Estimated by a model fitted to DFT

film of molybdenum(110) on Si-terminated pentamolybdenum trisilicide (110) (W5Si3 type) by ML-predicted r2SCAN+rVV10 (remark: this method has passed no lab check, and failed one on pairs that react) → work of separation 4.2 J/m²
hexagonal cobalt(101̄0)/fcc rhodium(111) interface by ML-predicted r2SCAN+rVV10 → work of separation 4.3 J/m²
hexagonal Pt₂Si₃(0001)/orthorhombic Cs₂Se₃(110) interface by ML-predicted r2SCAN+rVV10 (remark: this method failed a lab check: work of separation) → work of separation 0.7 J/m²
fcc gold(110)/tetragonal zirconium silicon sulfide (001) interface by ML-predicted r2SCAN+rVV10 → work of separation 1 J/m²
orthorhombic lead chloride (100)/rhombohedral SrNiF₆(112̄0) interface by ML-predicted r2SCAN+rVV10 → work of separation 0.4 J/m²
P63/m Ti3Se4(10-10) on Pnma ScAlO3(100) by ML-predicted r2SCAN+rVV10 (remark: this method failed a lab check: work of separation) → work of separation 1.5 J/m²
Fm-3m Cu(111) on Pm-3m NdCd(111) by ML-predicted r2SCAN+rVV10 → work of separation 2.3 J/m²
tetragonal NbPd₃(112)/cubic aluminum antimonide (110) interface by ML-predicted r2SCAN+rVV10 (remark: this method failed a lab check: work of separation) → work of separation 2.2 J/m²
film of calcium(001) on titanium nitride (110) (rock salt type) by ML-predicted r2SCAN+rVV10 (remark: this method has passed no lab check, and failed one on pairs that react) → work of separation 2.5 J/m²
C2/m CoGe(001) on P63/mmc Ti2AlC(0001) by ML-predicted r2SCAN+rVV10 → work of separation 4.3 J/m²
MAX-phase V₂GaC(101̄0)/cubic holmium monotelluride (100) interface by ML-predicted r2SCAN+rVV10 → work of separation 1.3 J/m²
orthorhombic SrSn(001)/orthorhombic SrCaSi(101) interface by ML-predicted r2SCAN+rVV10 (remark: this method failed a lab check: work of separation) → work of separation 1.5 J/m²